Learned estimates of DFT results for known or invented materials.

Formula	Symmetry	Functional	Remark	Result
Ca2Zn3AlGe4	P-4m2	ML-r2SCAN	-	interband ε2 at 5 eV 6.81
tetragonal ZnRa2S2F2	P-4m2, No. 115	ML-r2SCAN+rVV10 and r2SCAN	-	polaronic binding energy of a hole 162 meV
monoclinic AlAu4Co	C2/m, No. 12	ML-r2SCAN	probably metallic, and in good metals electrons carry most of the heat	minimum lattice thermal conductivity κ_min 0.578 W/(m K)
orthorhombic Zn4Zr2SrBaSb4	Amm2, No. 38	ML-r2SCAN+rVV10	-	single-crystal elastic constant C11 114 GPa